Estimates for ideal, clean interfaces

R-3m RbHoS2(0001) on P-3m1 Pr2O3(0001) / ML-predicted r2SCAN+rVV10 / interface separation energy: 0.21 J/m^2
Pmmn Cu3Al(100) on I41/amd ScVO4(101) / ML-predicted r2SCAN+rVV10 (remark: this method failed a lab check: work of separation) / interface separation energy: 0.81 J/m^2
I4/mcm Ir3Si(110) on I4/mcm CoSn2(110) / ML-predicted r2SCAN+rVV10 / interface separation energy: 3.62 J/m^2
I4/m Nb5Te4(100) on Pm-3m NdCd(110) / ML-predicted r2SCAN+rVV10 / interface separation energy: 1.09 J/m^2
orthorhombic Sr2SnS4(010)/orthorhombic Sc2Te3(001) stack / ML-predicted r2SCAN+rVV10 / interface separation energy: 0.74 J/m^2
trigonal TiSe2(0001)/rutile-type RuO2(110) stack / ML-predicted r2SCAN+rVV10 / interface separation energy: 0.39 J/m^2
tetragonal Bi2O2Se(101)/α-Li2O(111) stack / ML-predicted r2SCAN+rVV10 / interface separation energy: 0.57 J/m^2
Ir(111) on TaB(111) (CrB structure) / ML-predicted r2SCAN+rVV10 (remark: this method has passed no lab check, and failed one on pairs that react) / work of interfacial separation per unit area: 5.25 J/m^2
hexagonal LiPd(10-11)/monoclinic NbSb2(001) stack / ML-predicted r2SCAN+rVV10 / interface separation energy: 2.19 J/m^2
orthorhombic Ba2ZnSb2(110)/α-Li3N(10-10) stack / ML-predicted r2SCAN+rVV10 / interface separation energy: 0.67 J/m^2
rhombohedral TiNb3O6(10-11)/chalcopyrite MgGeP2(110) stack / ML-predicted r2SCAN+rVV10 / interface separation energy: 1.22 J/m^2
CsCl-type TiRe(110)/cubic CoSi2(110) stack / ML-predicted r2SCAN+rVV10 / interface separation energy: 4.88 J/m^2
cubic PdCu3(111)/cubic Laves phase NdMg2(111) stack / ML-predicted r2SCAN+rVV10 / interface separation energy: 2.68 J/m^2
body-centered cubic Nb(110)/CrVO4-type InVO4(010) stack / ML-predicted r2SCAN+rVV10 (remark: this method failed a lab check: work of separation) / interface separation energy: 2.91 J/m^2
cubic SrTe(100)/monoclinic TiS3(10-1) stack / ML-predicted r2SCAN+rVV10 / interface separation energy: 0.4 J/m^2
tetragonal Mo2N(001)/orthorhombic MoGe2(001) stack / ML-predicted r2SCAN+rVV10 / interface separation energy: 3.34 J/m^2
orthorhombic Sb2S3(101)/tetragonal BaMoO4(112) stack / ML-predicted r2SCAN+rVV10 / interface separation energy: 0.35 J/m^2
hexagonal NbSe2(0001)/rhombohedral NaTmS2(10-14) stack / ML-predicted r2SCAN+rVV10 (remark: this method failed a lab check: work of separation) / interface separation energy: 0.38 J/m^2
interface between Sr(111) and HfC(110) / ML-predicted r2SCAN+rVV10 (remark: this method has passed no lab check, and failed one on pairs that react) / work of interfacial separation per unit area: 2.72 J/m^2
Pnma Ni2Ge(001) on Fm-3m Al(111) / ML-predicted r2SCAN+rVV10 / interface separation energy: 3.93 J/m^2
tetragonal ZrSiSe(001)/monoclinic TaSb2(10-1) stack / ML-predicted r2SCAN+rVV10 / interface separation energy: 0.46 J/m^2
rhombohedral Bi2Te3(0001)/cubic CuCl(100) stack / ML-predicted r2SCAN+rVV10 / interface separation energy: 0.43 J/m^2
body-centered cubic Ta(110)/cubic Ge(100) stack / ML-predicted r2SCAN+rVV10 (remark: this method failed a lab check: work of separation) / interface separation energy: 3.02 J/m^2
body-centered tetragonal Pa(101)/columbite-type MgNb2O6(110) stack / ML-predicted r2SCAN+rVV10 (remark: this method failed a lab check: work of separation) / interface separation energy: 3.52 J/m^2